# Approximate values from a learned model (not calculations)

Within ML-r²SCAN+rVV10, Ga3InSe4 [P63mc, no. 186] is found to have a mean electron mass of 0.22 m_e.